Estimates, from a fitted model

# ML-estimated Debye temperature [K]; ML-estimated atomic volume [Å³]
C2 Co1 Nd1: 460 13.03
tetragonal Ge3 La1 Pd1 (#107): 280 20.0
Ag2 Ge4 Mg1 Tm4: 300 20.5
Ag1 Pt2 S2: 190 17.96
CeFeBiO<sub>0.96</sub>F<sub>0.04</sub>: 230 20.1
In3 Si1 Zr5: 310 21.2
Ta3Sn5Ir6Te2: 200 19.85
As2 In1 Rh2: 270 17.01
Ta<sub>0.95</sub>Zr<sub>0.05</sub>C<sub>0.99</sub>: 600 11.10
Au1 Cu4 Ho1: 270 14.75
O6 Sm1 Sn6: 280 18.91
HfSi4W2: 470 14.68
orthorhombic Ce1 Mn2 O6 (#71): 500 11.22
Pr3 Si4 V4: 350 18.83
Pd<sub>0.94</sub>Nb<sub>0.06</sub>S: 260 17.22
As2 Eu2 Zn1: 250 25.8
LuZnPt4: 250 16.33
Fe<sub>0.86</sub>Sn<sub>0.14</sub>: 360 12.97
Ge4 Lu1 Mg1: 290 20.0
NbSiMg: 460 16.95
Ir1 Si3 Y2: 390 18.85
cubic Pt<sub>0.2</sub>Rh<sub>0.8</sub> (#229): 420 14.02
P1 Ta1 Zr1: 390 16.89
tetragonal Hg1 Sn1 (#123): 100 25.1